Neural-network predictions for possibly hypothetical materials:

[ML-r2SCAN] (001) HfRa2Se4 surface (space group I4/mmm): surface energy = 0.32 J/m^2
[ML-r2SCAN] (001) MgYSrNaF8 surface (space group I-4m2): surface energy = 0.59 J/m^2
[ML-r2SCAN+rVV10] (10-11) IrRbSe2 surface (space group P-3m1): surface energy = 0.64 J/m^2
[ML-r2SCAN] (321) Ni9Te12Ir4PbO10 surface (space group Im-3): surface energy = 0.59 J/m^2
[ML-r2SCAN] SrSeO3 (space group P21/m), (10-1) surface: surface energy = 0.38 J/m^2
[ML-r2SCAN] (10-14) Al2PbSr2O3 surface (space group R32): surface energy = 0.82 J/m^2
[ML-r2SCAN] (112) Zn4Au3MgBa2 surface (space group P-4m2): surface energy = 0.67 J/m^2
[ML-r2SCAN+rVV10] (20-3) PdGeS3 surface (space group C2/m): surface energy = 0.20 J/m^2
[ML-r2SCAN] (100) CoRb3O2 surface (space group Pnma): surface energy = 0.25 J/m^2
[ML-PBEsol] (100) Al3W4Ta5Hf4 surface (space group Fm-3m): surface energy = 2.58 J/m^2
[ML-r2SCAN+rVV10] (001) ordered MgTe0.5Se0.5 surface (space group Pmmn): surface energy = 0.45 J/m^2
[ML-r2SCAN] (1-11) Zn7Zr3Hf42O8 surface (space group P-1): surface energy = 1.98 J/m^2